{"compound": "Pt5S2", "space_group": "C2/c", "method": "ML-r²SCAN", "DOS at the Fermi level [per eV per atom]": 0.496}
{"compound": "Ca2Rh3AuGe4", "space_group": "P-4m2", "method": "ML-r²SCAN", "DOS at the Fermi level [per eV per atom]": 0.575}
{"compound": "La2Ni2Ag", "space_group": "P4/mbm", "method": "ML-r²SCAN", "DOS at the Fermi level [per eV per atom]": 0.76}
{"compound": "La3Y7", "space_group": "C2/m", "method": "ML-r²SCAN", "DOS at the Fermi level [per eV per atom]": 1.21}
{"compound": "Ti2NiB3", "space_group": "R-3m", "method": "ML-r²SCAN", "DOS at the Fermi level [per eV per atom]": 0.453}
{"compound": "Ba2CaHf2In4Pd9", "space_group": "P6/mmm", "method": "ML-r²SCAN", "DOS at the Fermi level [per eV per atom]": 0.558}
{"compound": "Ba5Ag", "space_group": "Cm", "method": "ML-r²SCAN", "DOS at the Fermi level [per eV per atom]": 0.73}
{"compound": "Pt9Os2Zn", "space_group": "P-1", "method": "ML-r²SCAN", "DOS at the Fermi level [per eV per atom]": 1.01}
{"compound": "Sc2MnRu2", "space_group": "Immm", "method": "ML-r²SCAN", "DOS at the Fermi level [per eV per atom]": 0.658}
{"compound": "Ba16Ag3Au5", "space_group": "Cm", "method": "ML-r²SCAN", "DOS at the Fermi level [per eV per atom]": 0.84}
{"compound": "LaYRh2Ge4", "space_group": "Immm", "method": "ML-r²SCAN", "DOS at the Fermi level [per eV per atom]": 0.352}
{"compound": "NiGe2SiP4", "space_group": "I-42m", "method": "ML-r²SCAN", "DOS at the Fermi level [per eV per atom]": 0.0461}
{"compound": "Mg2LiRuSb2", "space_group": "Ibam", "method": "ML-r²SCAN", "DOS at the Fermi level [per eV per atom]": 0.410}
{"compound": "TiAl6Fe6Cu5Si", "space_group": "Pm", "method": "ML-r²SCAN", "DOS at the Fermi level [per eV per atom]": 0.384}
{"compound": "Ta3CrCu2Ir9", "space_group": "P-1", "method": "ML-r²SCAN", "DOS at the Fermi level [per eV per atom]": 0.512}
{"compound": "ZnV2Se4", "space_group": "Fd-3m", "method": "ML-r²SCAN", "DOS at the Fermi level [per eV per atom]": 0.314}